ML-r2SCAN with hybrid band edges gives 1L WS2 covered by a-BAlO3 (remark: a learned potential made the glass; this method failed a lab check) a ΔE_c (BAlO3 minus WS2) of 2.44 eV.
ML-r2SCAN+rVV10 predicts that CuInO(AsO4) [P-1, no. 2] has a ΔH_f of -1.42 eV atom⁻¹.
ML-r²SCAN gives TaPd3 on O-terminated diamond(110) an interface energy of 0.17 J m-2.
ML-r2SCAN+rVV10 with HSE06 band edges gives Zr (0001) on a Li-terminated LiAlO2 (101) substrate an electron barrier height of 1.46 eV.
ML-r2SCAN+rVV10 gives Co(0001) on TaN-ended Ta2N(−12−11) (ε-Fe2N structure) (remark: this method failed a lab check) a work of separation W_sep of 4.24 J m-2.
ML-r2SCAN+rVV10 predicts that P4_2/nmc Zn3P2 (100)/P2_1/m ZrSe3 (001) (remark: this method failed a lab check) has a work of separation W_sep of 0.41 J m-2.
ML-r2SCAN+rVV10 with HSE06 band edges predicts that Pna21 ZnSiN2(010) on R3m BaTiO3(11-20) has a ΔE_v (ZnSiN2 relative to BaTiO3) of 1.52 eV.
ML-RPBE predicts that a Sc2MgGaC(10-1) slab [P2/m, no. 10] has a H adsorption energy (RPBE) of -0.65 eV.
ML-HSE06 gives an Al-for-C substitution in C10H20O3S2 [P-1, no. 2] (remark: further charges may be stable) a (0/-) acceptor level above the valence band of 3.44 eV.
ML-r2SCAN+rVV10 with HSE06 band edges gives Fddd RuAl2(101) on I41/amd LuPO4(100) a ΔE_v (RuAl2 relative to LuPO4) of 5.20 eV.
ML-r²SCAN gives Ba2Sr4Zn4Sn2Au3 [Fmm2, no. 42] an unscreened plasma frequency of 2.50 eV.
ML-r²SCAN predicts that a Zr4SiN3(10-12) slab [P6_3/mmc, no. 194] has an E_surf of 1.88 J m-2.
ML-HSE06 gives Zn3AsICl2 [Pm] an estimated E_g of 2.31 eV.
ML-r²SCAN predicts that an AuTi/a-SiO2 gate stack (remark: a learned potential made the glass) has an unrelaxed work of separation of 1.14 J m-2.
ML-r2SCAN+rVV10 predicts that the Cu (110)–1L GeSe interface has an unrelaxed work of separation W_sep of 1.83 J m-2.
ML-r2SCAN+rVV10 with HSE06 band edges predicts that a Fd-3m C (110)/P2_1/m TiS3 (001) stack has a ΔE_v (C relative to TiS3) of -0.98 eV.